Estimated by a model fitted to DFT

the cubic TmNiSb (110)/cubic La₂Zr₂O₇ (110) interface was studied in surrogate r2SCAN+rVV10, where its work of separation equals 1 J/m2. the orthorhombic Mo₂C (010)/cubic NdCd (111) interface was studied in surrogate r2SCAN+rVV10, where its work of separation equals 3.44 J/m2. the hexagonal Re (101̄0)/tetragonal IrO₂ (110) interface was studied in surrogate r2SCAN+rVV10, where its work of separation equals 3.59 J/m2. Within surrogate r2SCAN+rVV10, the cubic Pt (111)/tetragonal Ba₂ZnN₂ (001) interface (remark: this method failed a lab check: work of separation) is found to have a work of separation of 1.6 J/m2. the trigonal Ta₂C (0001)/rhombohedral Ba₂PCl (0001) interface was studied in surrogate r2SCAN+rVV10 (remark: this method failed a lab check: work of separation), where its work of separation equals 0.87 J/m2. the tetragonal FeGa₃ (101)/rhombohedral Bi₂Se₃ (0001) interface was studied in surrogate r2SCAN+rVV10, where its work of separation equals 0.86 J/m2. Within surrogate r2SCAN+rVV10, the orthorhombic W₂C (111)/cubic MgPd (110) interface is found to have a work of separation of 3.05 J/m2. Within surrogate r2SCAN+rVV10, the tetragonal Gd₂BiO₂ (001)/cubic LaRh₂ (110) interface is found to have a work of separation of 2.77 J/m2. the monoclinic Ca₃WO₆ (001)/monoclinic La₂Si₂O₇ (001) interface was studied in surrogate r2SCAN+rVV10, where its work of separation equals 1.23 J/m2. Within surrogate r2SCAN+rVV10, the monoclinic TiS₃ (001)/tetragonal Sr₄As₂O (101) interface is found to have a work of separation of 0.69 J/m2. the cubic MgO (100)/tetragonal Rb₂CaH₄ (001) interface was studied in surrogate r2SCAN+rVV10, where its work of separation equals 0.28 J/m2. Within surrogate r2SCAN+rVV10, the hexagonal HfB₂ (0001)/trigonal MgCl₂ (0001) interface (remark: this method failed a lab check: work of separation) is found to have a work of separation of 0.38 J/m2.